Estimated by a model fitted to DFT

{"compound": "bixbyite In2O3", "system": "complex of beryllium substituting for indium and a N_O substitution", "method": "ML-predicted HSE06", "pair binding energy at total charge +2 [eV]": 2.83}
{"compound": "monoclinic HfO2", "space_group": "P21/c", "system": "P occupying one O site paired with the V_O defect at nearest-neighbour distance", "method": "ML-estimated HSE06", "binding energy (positive if they attract) (Fermi level at the conduction band's bottom) [eV]": 0.19}
{"compound": "SiC", "space_group": "F-43m", "system": "Sn on the C site paired with a C vacancy in charge state -2, 3C", "method": "ML-estimated r2SCAN", "kinetic barrier to long-range diffusion [eV]": 5.32}
{"compound": "monoclinic ZrO2", "system": "Si atom occupying a Zr site paired with a Zr atom at an interstitial site", "method": "ML-predicted HSE06", "remark": "shallow levels aren't counted", "(+4/+2) level measured from the valence band maximum [eV]": 3.11}
{"compound": "Si", "space_group": "Fd-3m", "system": "interstitially diffusing B with charge 0, diamond-cubic", "method": "surrogate HSE06", "activation energy for migration [eV]": 0.82}
{"compound": "zinc-blende ZnTe", "system": "F_Te–V_Te complex in charge state +3", "method": "ML-r2SCAN", "hopping barrier for long-range diffusion [eV]": 1.45}
{"compound": "θ-Al2O3", "system": "1NN complex of K on the Al sublattice with the C-on-Al substitution", "method": "estimated HSE06", "remark": "shallow levels aren't counted", "+2/+1 charge-state transition energy above the VBM [eV]": 0.35}
{"compound": "Si2N2O", "space_group": "Cmc21", "system": "nearest-neighbour configuration of Ta occupying one Si site and the C_N substitutional defect", "method": "ML-HSE06", "charge-neutral pair binding energy [eV]": 3}
{"compound": "In0.5Ga0.5As, with In and Ga in alternate (001) planes (the real alloy is mostly random)", "system": "N on As's site next to W on In's site", "method": "ML-predicted HSE06", "binding energy of the neutral pair [eV]": 0.26}
{"compound": "Hf0.5Zr0.5O2 in hafnia's polar orthorhombic form, with Hf and Zr in alternate (001) planes", "system": "Ga on Zr's site next to Ta on Hf's site", "method": "estimated HSE06", "binding energy (positive if they attract) (Fermi level at mid-gap) [eV]": 0.36}
{"compound": "rutile SnO2", "space_group": "P42/mnm", "system": "nearest-neighbor pair of a chromium interstitial and gallium replacing a tin atom", "method": "ML-HSE06", "remark": "shallow levels aren't counted", "CBM-referenced depth of ε(+2/+1) [eV]": 0.84}
{"compound": "alpha-quartz SiO2", "space_group": "P3221", "system": "Na at a site normally held by Si paired with Cu on the Si sublattice at nearest-neighbour distance", "method": "ML-predicted HSE06", "remark": "shallow levels aren't counted", "energy of the -4/-5 transition above the valence band top [eV]": 5}
{"compound": "Sc2O3", "space_group": "Ia-3", "system": "interstitially diffusing Co in charge state +1, bixbyite", "method": "ML-r2SCAN", "migration barrier [eV]": 1.5}
{"compound": "bulk hexagonal BN", "system": "Cu_i defect as a nearest neighbour of one F atom in place of a host N atom", "method": "ML-predicted HSE06", "binding energy for F_N(0) + Cu_i(0) → F_N–Cu_i(0) [eV]": 2.62}
{"compound": "zinc-blende SiGe", "system": "complex of an extra, interstitial Li atom and an extra, interstitial N atom, an ordered alloy", "method": "ML-estimated HSE06", "binding energy (positive if they attract) (Li_i(+1) + N_i(-1) → Li_i–N_i(0)) [eV]": 0.96}
{"compound": "periclase (MgO)", "system": "Co interstitial as a nearest neighbour of the V_O defect", "method": "surrogate HSE06", "remark": "shallow levels aren't counted", "transition level above valence band (+2/+1) [eV]": 3.33}
{"compound": "C", "space_group": "Fd-3m", "system": "0 state of interstitial Zn, diamond-cubic", "method": "ML-estimated r2SCAN", "kinetic barrier to long-range diffusion [eV]": 2.64}
{"compound": "Rh", "system": "Au_Rh–V_Rh complex, fcc", "method": "surrogate r2SCAN", "migration barrier [eV]": 1.82}
{"compound": "anatase (TiO2)", "system": "As on Ti's site next to Te on O's site", "method": "estimated HSE06", "reaction energy gain for As_Ti(-1) + Te_O(0) → As_Ti–Te_O(-1) [eV]": 0.66}
{"compound": "rutile GeO2", "space_group": "P42/mnm", "system": "vacancy on the Ge sublattice immediately neighbouring a single Na interstitial", "method": "ML-predicted HSE06", "energy gain upon v_Ge(-3) + Na_i(+1) → v_Ge–Na_i(-2) [eV]": 3.04}
{"compound": "crystalline InGaZnO4, with Ga and Zn ordered in rows", "system": "complex of a F_i interstitial and a Fe_i interstitial", "method": "ML-estimated HSE06", "binding energy of the neutral pair [eV]": 2.76}
{"compound": "zinc-blende InP", "system": "Y substituting for In next to one K atom in place of a host In atom", "method": "estimated HSE06", "binding energy (positive if they attract) (K_In(-1) + Y_In(0) → K_In–Y_In(-1)) [eV]": 0.03}
{"compound": "tetragonal SrTiO3", "space_group": "I4/mcm", "system": "C on Sr's site next to Fe on Sr's site", "method": "ML-estimated HSE06", "neutral-state association energy [eV]": 0.42}
{"compound": "sphalerite-type CdTe", "system": "Ag_Cd-I_Te pair", "method": "ML-estimated HSE06", "binding energy of the complex formed via Ag_Cd(-1) + I_Te(+1) → Ag_Cd–I_Te(0) [eV]": 0.5}